In place of calculations or measurements, all entries below give a machine-learned model's estimate of what the named method would yield. Some random noise has been added.

For the complex formed when a single Nb interstitial joins the GaV complex in silicon, estimated HSE06 gives the incremental binding energy (separate cluster and interstitial minus the combined complex, all neutral) as 2.7 eV.
Result for the Ag interstitial trapped by a vacant site bordered by one S in substitutional positions in germanium, estimated HSE06 level, sequential binding energy (energy with which the preformed neutral cluster holds one further neutral interstitial): 3.2 eV.
Within the estimated r2SCAN approximation, the interfacial dopant segregation energy for one Nb atom in an interstitial position sitting between the EuSi2 film and the Ge(110) surface (remark: an idealized interface) takes the value about -4.1 eV.
The estimated HSE06 neutral complex binding energy for one B atom in an interstitial position as a nearest neighbour of a single Br atom replacing Te in zinc-blende CdTe is 1.08 eV.
Going by estimated HSE06, the attachment energy (one extra neutral interstitial joining a neutral cluster, positive if bound) for the defect in germanium made by adding one Na atom in an interstitial position to a vacancy with one Ga on neighbouring lattice sites should be 1.71 eV.
The estimated HSE06 prediction for the binding energy (cost of moving the two defects far apart, all species neutral) of the 1NN complex of one Zn atom in place of a host Sc atom with an interstitial Pd atom in bixbyite Sc2O3 is 4.9 eV.
Entry for cuprite Cu2O with interstitial Ru sitting right next to substitutional Si on the O site: estimated HSE06 association energy (energy released on pairing, with all species neutral) = 2.07 eV.
The short answer is that the estimated r2SCAN+rVV10 separation energy per unit area (after relaxation, impurity kept on the side that minimizes the energy) for bixbyite-type Y2O3(110) coated with Ga(010), with C at an areal density of 8.8 nm^-2 at the boundary (remark: this method failed a lab check: a work of adhesion's change between two substrates) is 1.06 J/m².
In estimated r2SCAN, the segregation energy (energy change on moving the dopant from inside the semiconductor to its most stable interface site) associated with the Li interstitial where TaRu meets Ge(001) (remark: an idealized interface) is about -0.86 eV.
The estimated HSE06 binding energy (energy released when two neutral defects form a neutral pair) for the Se_Ge substitutional defect immediately neighbouring Zr substituting for Ge in SiGe is about 1.7 eV.
The estimated HSE06 result for the defect-pair binding energy of ZrSiO4 (I41/amd) with Re substituting for Si sitting right next to a vacant Si site (remark: all defects neutral) is 6.73 eV.
The estimated r2SCAN dopant segregation energy (best interface site relative to the semiconductor interior, negative if the interface is preferred) for interstitial Ta at the interface that Si(111) forms with NbGe2 (remark: an idealized interface) is -1.7 eV.
For the interstitial-to-cluster binding energy for the defect in Ge (Fd-3m) made by adding an extra N atom between lattice sites to a monovacancy with four Zn substituted in its first shell (remark: all defects neutral), the estimated HSE06 value is about 3.5 eV.
